{"formula": "orthorhombic strontium monogermanide", "sg": "No. 62", "case": "(4 1 0) face", "xc": "an ML model of the study of adsorption in HSE06+D4 (starting from r2SCAN's structures)", "adsorption energy of OH by HSE06+D4 [eV]": -1.78}
{"formula": "tetragonal B2CaFe2", "sg": "No. 139", "case": "(1 0 1) face", "xc": "ML-r2SCAN", "work function [eV]": 4.12}
{"formula": "orthorhombic InO14P4Pa", "sg": "No. 33", "case": "neutral In-site vacancy, In-rich", "xc": "ML-r2SCAN", "formation energy [eV]": 11.41}
{"formula": "I4mm BST50 (110) [perovskite (100)]/C2/c niobium pentoxide (100) interface", "xc": "ML-r2SCAN+rVV10 with HSE06 band edges", "valence offset (film less substrate) [eV]": 0.58}
{"formula": "Cmce Bi2TeO6 (010) grown on P42/nmc hafnium oxide (001), lattice match 2", "xc": "ML-r2SCAN+rVV10", "remark": "this method failed a lab check", "work of separation [J/m²]": 2.19}
{"formula": "orthorhombic O6Sn2Zr", "sg": "No. 29", "xc": "ML-r2SCAN", "bulk modulus [GPa]": 196}
{"formula": "cubic Fr3IO", "sg": "No. 221", "xc": "ML-r2SCAN+rVV10", "remark": "without LO-TO splitting", "highest zone-center phonon frequency [cm-1]": 200}
{"formula": "orthorhombic ordered BaIn0.75Ga0.25", "sg": "No. 25", "xc": "ML-r2SCAN", "plasma frequency [eV]": 1.97}